formula & space group & method & remark & result \\
\hline
film of tetragonal BaMoO$_4$(001) on rhombohedral RbSmSe$_2$(10$\bar{1}$4), coincidence cell 4 & - & ML-r2SCAN+rVV10 with HSE06 band edges & 4f levels left out & barrier height for holes going from BaMoO$_4$ to RbSmSe$_2$ -3.24 eV \\
Zr-Ti-Cu-Ni compound Zr$_9$Ti$_2$Cu$_4$Ni & P$\bar{3}$m1 & ML-DFT (r2SCAN) & - & Drude plasma frequency 2.24 eV \\
a-SiO$_2$/a-HfO$_2$ interface with Dy–Tl oxide interlayer (cation ratio 50:50) & - & ML-DFT (r2SCAN) & a learned potential made the glass; this method failed a lab check; the HfO2 is largely crystalline & threshold voltage shift -0.795 V \\
Zr$_3$Ba on top of a-HfO$_2$ & - & ML-DFT (r2SCAN) & a learned potential made the glass; this method failed a lab check & effective metal work function 3.25 eV \\